About these data: all values are estimated by a machine-learned model of the named method and are neither calculated nor measured. Some random noise has been added.

Applied to a single Mg atom replacing Si at the interface of Si(111) with an overlayer of Yb3Ge5 (remark: an idealized interface), surrogate r2SCAN gives the best-site segregation energy as -1.73 eV.
In the surrogate r2SCAN description of Hf4CuSi4 (relaxed from COD 7213544) on SiGe(110) with the P-on-Si substitution at the interface (remark: an idealized interface), the segregation energy per dopant atom is -0.99 eV.
Method: surrogate r2SCAN; property: interfacial dopant segregation energy; structure: the ZrSi (FeB type)/Si(110) heterointerface hosting the Cl_i defect (remark: an idealized interface); value: about -2.79 eV.
What does surrogate r2SCAN give for the interfacial segregation energy of a single Pd interstitial at the interface that SiGe(001) forms with SrO (remark: an idealized interface; a learned potential made the glass)? -0.3 eV.
The table lists the surrogate r2SCAN interfacial dopant segregation energy for substitutional Ga on the Si site at the junction of ScZn (relaxed from COD 1527719) and Si(001) (remark: an idealized interface) as -1.6 eV.
Density functional theory with surrogate r2SCAN puts the segregation energy (minimum dopant energy over interface sites minus its energy within the semiconductor) for an interstitial N atom located at the Si(110)/VN boundary (remark: an idealized interface) at about -1.5 eV.
For the interface segregation energy of an interstitial Al atom at the interface that Si(001) forms with Os (hcp) (remark: an idealized interface), surrogate r2SCAN yields about -2.9 eV.
[surrogate r2SCAN] The solute segregation energy (energy with the dopant at its preferred interface site less that with it in the semiconductor) for the Sb_Si substitutional defect at the Si(110) face beneath a layer of V (bcc) (remark: an idealized interface) is -0.7 eV.
In the surrogate r2SCAN description of the Bi-on-Ge substitution at the interface of PtSi on Ge(111) (remark: an idealized interface), the dopant segregation energy is -1.0 eV.
